Approximate values from a learned model for possibly hypothetical materials (not calculations)

cubic TaC(100) contact on rhombohedral NiTiO3(10-11) | ML-r²SCAN+rVV10 with HSE06 band edges (remark: this method failed a lab check) | n-type Schottky barrier: 1.04 eV
tetragonal NbRu(101) contact on cubic NaF(100) | ML-r²SCAN+rVV10 with HSE06 band edges (remark: this method failed a lab check) | n-type Schottky barrier: 2.24 eV